Machine-learning estimates, not calculations

cubic InP (100) deposited on orthorhombic FeSe<sub>2</sub> (101)
functional: ML-predicted r²SCAN+rVV10
ideal work of separation: 1.1 J m⁻²

cubic TmTl (100) deposited on tetragonal Mg<sub>2</sub>NF (001)
functional: ML-predicted r²SCAN+rVV10
remark: this method failed a lab check: work of separation
ideal work of separation: 1.4 J m⁻²

cubic Cu<sub>3</sub>TaS<sub>4</sub> (110) deposited on orthorhombic Sr<sub>2</sub>Ta<sub>2</sub>O<sub>7</sub> (010)
functional: ML-predicted r²SCAN+rVV10
ideal work of separation: 0.7 J m⁻²

cubic SrPd<sub>2</sub> (110) deposited on cubic CdTe (110)
functional: ML-predicted r²SCAN+rVV10
remark: this method failed a lab check: work of separation
ideal work of separation: 1.4 J m⁻²

Ir (111) on Sb<sub>2</sub>O<sub>3</sub> (100) (valentinite type)
functional: ML-predicted r²SCAN+rVV10
remark: this method failed a lab check: a work of adhesion's change between two substrates
ideal work of separation: 0.8 J m⁻²

cubic Au (100) deposited on orthorhombic Ag<sub>2</sub>SO<sub>4</sub> (111)
functional: ML-predicted r²SCAN+rVV10
remark: this method failed a lab check: work of separation
ideal work of separation: 1.2 J m⁻²

P213 CoSi(110) on Fm-3m PbS(110)
functional: ML-predicted r²SCAN+rVV10
remark: this method failed a lab check: work of separation
ideal work of separation: 1.4 J m⁻²

R-3 SbI3(01-12) on P4/mmm Ca3BN3(110)
functional: ML-predicted r²SCAN+rVV10
ideal work of separation: 0.5 J m⁻²

hexagonal YSi<sub>2</sub> (11-20) deposited on cubic PbF<sub>2</sub> (110)
functional: ML-predicted r²SCAN+rVV10
remark: this method failed a lab check: work of separation
ideal work of separation: 0.7 J m⁻²

cubic NbIr<sub>3</sub> (100) deposited on tetragonal ZnCN<sub>2</sub> (110)
functional: ML-predicted r²SCAN+rVV10
remark: this method failed a lab check: work of separation
ideal work of separation: 1.6 J m⁻²

hexagonal HfB<sub>2</sub> (11-20) deposited on orthorhombic Sr<sub>2</sub>SnS<sub>4</sub> (100)
functional: ML-predicted r²SCAN+rVV10
remark: this method failed a lab check: work of separation
ideal work of separation: 1.3 J m⁻²

cubic TiIr<sub>3</sub> (111) deposited on cubic Cu (111)
functional: ML-predicted r²SCAN+rVV10
ideal work of separation: 3.9 J m⁻²

tetragonal Pt<sub>2</sub>Si (112) deposited on orthorhombic La<sub>2</sub>TiO<sub>5</sub> (001)
functional: ML-predicted r²SCAN+rVV10
remark: this method failed a lab check: work of separation
ideal work of separation: 1.2 J m⁻²

P63/mmc Nb4AlC3(0001) on P21/c Co2Al9(101)
functional: ML-predicted r²SCAN+rVV10
ideal work of separation: 4.2 J m⁻²

cubic Co<sub>2</sub>MnSn (100) deposited on cubic CdSe (100)
functional: ML-predicted r²SCAN+rVV10
remark: this method failed a lab check: work of separation
ideal work of separation: 2.2 J m⁻²

cubic Ba<sub>2</sub>MgWO<sub>6</sub> (110) deposited on cubic ThO<sub>2</sub> (110)
functional: ML-predicted r²SCAN+rVV10
ideal work of separation: 1.1 J m⁻²

V (110) on Ru-terminated RuSi (111) (caesium chloride type)
functional: ML-predicted r²SCAN+rVV10
remark: this method has passed no lab check, and failed one on pairs that react
ideal work of separation: 4.9 J m⁻²

cubic InTe (100) deposited on cubic Cu<sub>3</sub>Au (111)
functional: ML-predicted r²SCAN+rVV10
ideal work of separation: 1.4 J m⁻²

cubic DyNiSb (100) deposited on cubic ZrCoBi (100)
functional: ML-predicted r²SCAN+rVV10
ideal work of separation: 3.1 J m⁻²

Sr (001) on Cu<sub>2</sub>O (111) (cuprite type)
functional: ML-predicted r²SCAN+rVV10
remark: this method failed a lab check: a work of adhesion's change between two substrates
ideal work of separation: 2.2 J m⁻²

I-42d CuBS2(101) on P63mc AlN(11-20)
functional: ML-predicted r²SCAN+rVV10
ideal work of separation: 1.2 J m⁻²

cubic YB<sub>6</sub> (110) deposited on hexagonal Hf<sub>5</sub>Ge<sub>3</sub> (10-10)
functional: ML-predicted r²SCAN+rVV10
ideal work of separation: 4.7 J m⁻²

Cmcm YSi(001) on F-43m ZnS(100)
functional: ML-predicted r²SCAN+rVV10
remark: this method failed a lab check: work of separation
ideal work of separation: 1.5 J m⁻²

cubic Au (111) deposited on rhombohedral RbLaO<sub>2</sub> (0001)
functional: ML-predicted r²SCAN+rVV10
remark: this method failed a lab check: work of separation
ideal work of separation: 0.5 J m⁻²

cubic Cu (111) deposited on rhombohedral AgInO<sub>2</sub> (01-12)
functional: ML-predicted r²SCAN+rVV10
remark: this method failed a lab check: work of separation
ideal work of separation: 1.5 J m⁻²

cubic K (110) deposited on orthorhombic SrSn (010)
functional: ML-predicted r²SCAN+rVV10
ideal work of separation: 0.3 J m⁻²

cubic Ti<sub>3</sub>InN (110) deposited on rhombohedral PtCoO<sub>2</sub> (01-12)
functional: ML-predicted r²SCAN+rVV10
ideal work of separation: 4.3 J m⁻²

cubic Au (100) deposited on rhombohedral NaScO<sub>2</sub> (10-14)
functional: ML-predicted r²SCAN+rVV10
remark: this method failed a lab check: work of separation
ideal work of separation: 0.7 J m⁻²

orthorhombic NiB (110) deposited on tetragonal CaMoO<sub>4</sub> (101)
functional: ML-predicted r²SCAN+rVV10
remark: this method failed a lab check: work of separation
ideal work of separation: 0.9 J m⁻²

AgMg (110) on C-terminated Ti<sub>3</sub>AlC (111) (antiperovskite type)
functional: ML-predicted r²SCAN+rVV10
remark: this method has passed no lab check, and failed one on pairs that react
ideal work of separation: 2.8 J m⁻²

cubic TiC (100) deposited on tetragonal Bi<sub>2</sub>O<sub>2</sub>Te (101)
functional: ML-predicted r²SCAN+rVV10
remark: this method failed a lab check: work of separation
ideal work of separation: 0.7 J m⁻²

hexagonal LaGa<sub>2</sub> (0001) deposited on orthorhombic FeSi<sub>2</sub> (110)
functional: ML-predicted r²SCAN+rVV10
remark: this method failed a lab check: work of separation
ideal work of separation: 2.7 J m⁻²